Crystal, Symmetry, Case, Functional, Energy to exchange two nearby atoms [eV]
pyrochlore gadolinium stannate, -, "Gd–Sn antisite pair, charge: 0", ML-r2SCAN meta-GGA, 3.14
monoclinic CaGeSi2O7, No. 5, "Ca–Ge antisite pair, charge: 0", ML-r2SCAN meta-GGA, 3.72
tetragonal VPd6Al, No. 123, "Pd–Al antisite pair, charge: 0", ML-r2SCAN meta-GGA, 0.68
orthorhombic Ni3As2O8, No. 64, "Ni–As antisite pair, charge: 0", ML-r2SCAN meta-GGA, 4.24
monoclinic ThZn5Te4H2Se2, No. 8, "Se–Te antisite pair, charge: 0", ML-r2SCAN meta-GGA, -0.14
Li2Mn3Si2O8, P1, "Si and Li on each other's sites, charge: 0", ML-r2SCAN meta-GGA, 3.40
tetragonal S3In, No. 139, "In–S antisite pair, charge: 0", ML-r2SCAN meta-GGA, 1.86
ullmannite-type BiIrS, -, "Bi–Ir antisite pair, charge: 0", ML-r2SCAN meta-GGA, 4.53
monoclinic KRuF7, No. 14, "K–Ru antisite pair, charge: 0", ML-r2SCAN+rVV10, 5.11
TiGe, Cmcm, "Ge and Ti on each other's sites, charge: 0", ML-r2SCAN meta-GGA, 4.03
Ag3PO4, Pmn21, "P and O on each other's sites, charge: 0", ML-r2SCAN meta-GGA, 9.65
tetragonal GdFe2O4Cl, No. 123, "Fe–Gd antisite pair, charge: 0", ML-r2SCAN meta-GGA, 2.98
Ca3Si2P4, P21/c, "Ca and Si on each other's sites, charge: 0", ML-r2SCAN+rVV10, 3.56
cubic Sc3Si, No. 221, "Si–Sc antisite pair, charge: 0", ML-r2SCAN meta-GGA, 2.57
monoclinic CuFe2F8, No. 14, "Fe–Cu antisite pair, charge: 0", ML-r2SCAN meta-GGA, 1.11
tetragonal Ga2Fe2ReNiPd3, No. 139, "Re–Fe antisite pair, charge: 0", ML-r2SCAN meta-GGA, 0.28
monoclinic La14Pd6PtPb, No. 8, "Pb–Pt antisite pair, charge: 0", ML-r2SCAN meta-GGA, 0.25
monoclinic Sr3Ca2Pb5N10, No. 5, "Sr–Pb antisite pair, charge: 0", ML-r2SCAN meta-GGA, 1.05
LiBa4Ag3, Pmm2, "Ag and Li on each other's sites, charge: 0", ML-r2SCAN meta-GGA, -0.08
rhombohedral Mn3Ga4, No. 166, "Ga–Mn antisite pair, charge: 0", ML-r2SCAN meta-GGA, 0.81
orthorhombic La2Al6SnWAu3, No. 65, "Al–Sn antisite pair, charge: 0", ML-r2SCAN meta-GGA, 0.30
monoclinic DyHo3S6, No. 11, "Ho–Dy antisite pair, charge: 0", ML-r2SCAN meta-GGA, 0.19
monoclinic Y24Lu2CoGe5, No. 15, "Lu–Co antisite pair, charge: 0", ML-r2SCAN meta-GGA, 1.53
Hf3Sn2, Pnma, "Hf and Sn on each other's sites, charge: 0", ML-r2SCAN meta-GGA, 2.45
orthorhombic VIrSi, No. 62, "Ir–V antisite pair, charge: 0", ML-r2SCAN meta-GGA, 2.13
tetragonal ordered Ga0.75In0.25N, No. 121, "In–Ga antisite pair, charge: 0", ML-r2SCAN meta-GGA, 0.08
orthorhombic Zr2Cr4Si5, No. 72, "Cr–Zr antisite pair, charge: 0", ML-r2SCAN meta-GGA, 1.40
monoclinic NbVP2S6, No. 9, "V–P antisite pair, charge: 0", ML-r2SCAN meta-GGA, 1.90
tetragonal Tl9Te2, No. 141, "Te–Tl antisite pair, charge: 0", ML-r2SCAN meta-GGA, 1.18
cubic Ti3Rh, No. 223, "Ti–Rh antisite pair, charge: 0", ML-r2SCAN meta-GGA, 1.13
stannite Cu2CdGeTe4, -, "Cd–Cu antisite pair, charge: 0", ML-r2SCAN+rVV10, 0.22
orthorhombic Y3DyHo4, No. 31, "Dy–Y antisite pair, charge: 0", ML-r2SCAN meta-GGA, -0.03